Machine-learning estimates, not calculations

crystal  system  theory  remark  result
rutile GeO₂  Sr-Se pair (Sr_Ge–Se_O)  estimated hybrid DFT (HSE06)  shallow levels aren't counted  transition level above valence band (+2/0) 1.45 eV
ferroelectric orthorhombic HfO₂  F-C pair (Fᵢ–C_O)  ML-hybrid DFT (HSE06)  shallow levels aren't counted  transition level above valence band (+4/+3) 1.99 eV